* Ta(Cl) alloy at 400 K: ML-r2SCAN meta-GGA ΔG_seg (bulk → GB) -1.91 eV
* Sn (R3̄m, rhombohedral), dilute-limit Cu incorporation: ML-r2SCAN+rVV10 impurity solution energy relative to its pure element 1.22 eV
* Au₃LiO₄(110) slab (Pm3̄n, cubic): ML-r2SCAN meta-GGA work function 5.66 eV
* Hg₀.₀₆₂₅Cd₀.₈₁₂₅Mg₀.₁₂₅S₀.₁₂₅Se₀.₈₇₅/InAlP (In content 87.5%) interface on a (001) GaSb substrate: ML-HSE06 with spin–orbit coupling (remark: this method failed a lab check) CBO (In₀.₈₇₅Al₀.₁₂₅P − Hg₀.₀₆₂₅Cd₀.₈₁₂₅Mg₀.₁₂₅S₀.₁₂₅Se₀.₈₇₅) 0.28 eV
* SrHf₀.₅Ti₀.₅O₃/LaAl₀.₅Y₀.₅O₃ interface on a (001) Ba₀.₅Ca₀.₅TiO₃ substrate: an ML model of a dielectric-dependent hybrid with spin–orbit coupling (remark: this method failed a lab check) VBO (SrHf₀.₅Ti₀.₅O₃ − LaAl₀.₅Y₀.₅O₃) -0.10 eV
* Cu2RhP (I-4), (100) surface: ML-r2SCAN meta-GGA work function 4.80 eV
* B₃CaHO₆ (Pna2₁, orthorhombic): ML-r2SCAN meta-GGA (remark: without LO-TO splitting) highest phonon wavenumber at q = 0 (without LO–TO splitting) 3569 cm⁻¹
* KTeTl (P4/nmm, tetragonal): ML-r2SCAN meta-GGA optical dielectric constant calculated with r2SCAN 6.88